ML-r2SCAN gives ordered Al₁.₅In₁.₅O₅ (Cm) (remark: without LO-TO splitting) a highest phonon wavenumber at q = 0 (without LO–TO splitting) of 949 cm^-1.
ML-r2SCAN gives Na₂ZrTeO₆ (R3) (remark: without LO-TO splitting) a highest phonon wavenumber at q = 0 (without LO–TO splitting) of 752 cm^-1.